1. Nb$_{2}$AgTe$_{4}$ homobilayer: ML-r²SCAN+rVV10 (remark: this method failed a lab check) reversible work of separation per unit interface area 0.449 J m-2
2. trigonal AcInO$_{6}$Te (space group P-31c, no. 163): ML-HSE06 high-frequency relative permittivity 3.42
3. non-crystalline silver-germanium-sulfur (21 at.% Ag, 16 at.% Ge and 63 at.% S): ML-r²SCAN+rVV10 (remark: a learned potential made the glass) ΔE$_{f}$ -0.12 eV atom⁻¹
4. scandium monosilicide (111) on tin selenide (010) (Cmcm): ML-r²SCAN+rVV10 with HSE06 band edges (remark: this method failed a lab check) n-type SBH 0.01 eV
5. junction between In$_{0.0625}$Al$_{0.5625}$Ga$_{0.375}$As and Al$_{0.6875}$Ga$_{0.3125}$As$_{0.3125}$P$_{0.6875}$ (substrate: GaAs(001)): ML-HSE06 + spin-orbit coupling (remark: this method failed a lab check) valence-band offset (In$_{0.0625}$Al$_{0.5625}$Ga$_{0.375}$As minus Al$_{0.6875}$Ga$_{0.3125}$As$_{0.3125}$P$_{0.6875}$) 0.32 eV
6. amorphous Al42Ta30La28 oxide: an ML model of a learned potential mass per unit volume 5.84 g/cm3
7. orthorhombic O$_{5}$U$_{14}$ (space group Pnma, no. 62), (001)-oriented surface: ML-r²SCAN surface energy σ 1.54 J m-2
8. rhombohedral GdRbSe$_{2}$ (space group R-3m, no. 166): ML-HSE06 high-frequency relative permittivity 4.89
9. non-crystalline molybdenum-silicon-hydrogen (18 at.% Mo, 61 at.% Si and 21 at.% H, ρ = 2.310 g/cm³): ML-r²SCAN+rVV10 (remark: a learned potential made the glass) ΔE$_{f}$ 0.12 eV atom⁻¹
10. monoclinic Cl$_{7}$Nb$_{3}$O$_{5}$Rb$_{2}$ (space group C2/c, no. 15), (100)-oriented surface, from the bulk band edges: ML-HSE06 E$_{vac}$ − E$_{VBM}$ 7.73 eV
11. In0.5625Al0.4375As0.375P0.625/GaAs0.5625Sb0.4375 on In0.375Al0.625As(001): ML-HSE06 + spin-orbit coupling (remark: this method failed a lab check) conduction-band offset (GaAs$_{0.5625}$Sb$_{0.4375}$ minus In$_{0.5625}$Al$_{0.4375}$As$_{0.375}$P$_{0.625}$) -0.24 eV
12. orthorhombic B$_{2}$La$_{2}$O$_{15}$Ra$_{4}$Sr (space group Imm2, no. 44): ML-HSE06, on the structure from r²SCAN high-frequency relative permittivity 3.29
13. tetragonal Al$_{2}$CrGe$_{2}$Mn$_{2}$W (space group P-4m2, no. 115): ML-r²SCAN free-carrier plasma frequency 2.59 eV
14. iron in copper at 600 K: ML-r²SCAN ΔG$_{seg}$ (bulk → GB) -0.15 eV
15. monoclinic GaIr$_{2}$Zn$_{6}$ (space group C2/m, no. 12): ML-r²SCAN B$_{0}$ 147 GPa
16. trigonal Cu$_{2}$VW (space group P-3, no. 147): ML-r²SCAN predicted energy band gap 0.00 eV
17. monoclinic Ag$_{8}$Ba$_{6}$F$_{18}$Sb$_{2}$Se$_{3}$Te$_{3}$ (space group P2$_{1}$/m, no. 11): ML-r²SCAN high-frequency relative permittivity 4.69
18. rhombohedral CuPt$_{2}$Rh (space group R-3m, no. 166): ML-r²SCAN B$_{0}$ 244 GPa
19. tetragonal At$_{2}$B$_{8}$Ba$_{4}$ClNaO$_{18}$Y$_{2}$ (space group P4$_{2}$nm, no. 102): ML-r²SCAN static dielectric constant ε$_{0}$ 9.5
20. rhombohedral Nb$_{3}$O$_{14}$Pb$_{3}$WZr (space group R-3, no. 148): ML-HSE06 static dielectric constant ε$_{0}$ 58.6
21. junction between β-Al$_{0.25}$In$_{0.5}$Ga$_{1.25}$O$_{3}$ and β-(Al$_{x}$Ga$_{1-x}$)$_{2}$O$_{3}$ (x = 0.375) (substrate: β-Al$_{1.25}$In$_{0.5}$Ga$_{0.25}$O$_{3}$(−201)): an ML model of a dielectric-dependent hybrid + spin-orbit coupling (remark: this method failed a lab check) valence-band offset (β-Al$_{0.25}$In$_{0.5}$Ga$_{1.25}$O$_{3}$ minus β-Al$_{0.75}$Ga$_{1.25}$O$_{3}$) 0.41 eV
22. largely disordered Pb$_{3}$Al on top of amorphous alumina, interfacial oxygen 2 nm⁻²: ML-r²SCAN (remark: a learned potential made the glass) W$_{sep}$ (unrelaxed) 1.85 J m-2
23. tetragonal BaBeMgS$_{4}$Zn (space group I-42m, no. 121): ML-r²SCAN high-frequency relative permittivity 4.87
24. tetragonal Ba$_{2}$IN$_{6}$Zr (space group I-4, no. 82): ML-r²SCAN ΔH$_{f}$ -0.83 eV atom⁻¹
25. orthorhombic Au$_{4}$Sb$_{3}$V (space group Cmmm, no. 65), (131)-oriented surface: ML-r²SCAN+rVV10 surface energy σ 0.83 J m-2
26. amorphous SiO$_{2}$/HfO$_{2}$ with a mixed-oxide dipole layer (75% Sr, 25% W): ML-r²SCAN (remark: a learned potential made the glass; this method failed a lab check; the HfO2 is largely crystalline) Vth change -0.915 V
27. tetragonal Ca$_{3}$IrSi$_{8}$ (space group P-42$_{1}$m, no. 113), (201)-oriented surface: ML-r²SCAN work function 3.97 eV
28. Hg4SO3 (space group P1): ML-r²SCAN+rVV10 effective mass of a hole (m*$_{h}$) 1.52 m_e
29. junction between InAs$_{1-x}$Sb$_{x}$ (x = 0.0625) and In$_{x}$Al$_{1-x}$As (x = 0.25) (substrate: GaSb(001)): ML-HSE06 + spin-orbit coupling (remark: this method failed a lab check) conduction-band offset (In$_{0.25}$Al$_{0.75}$As minus InAs$_{0.9375}$Sb$_{0.0625}$) 0.93 eV
30. tantalum hemicarbide (0001) on aluminum phosphide (110), coincidence cell 2: ML-r²SCAN+rVV10 with HSE06 band edges (remark: this method failed a lab check) n-type SBH 0.44 eV
31. non-crystalline Ge$_{14.5}$Al$_{13.7}$La$_{8.9}$O$_{62.9}$: ML-r²SCAN with HSE06's shift (remark: a learned potential made the glass; this method failed a lab check) predicted Tauc band gap 5.31 eV
32. CaPdAs (space group P63/mmc), (10-12) surface: ML-r²SCAN work function 3.95 eV